Estimates from a network trained on simulations for real and hypothetical materials (not calculations)

Formula & Space group & Theory & ΔHf [eV atom⁻¹] \\
\hline
AsHfS & P4/nmm & ML-r²SCAN & -1.19 \\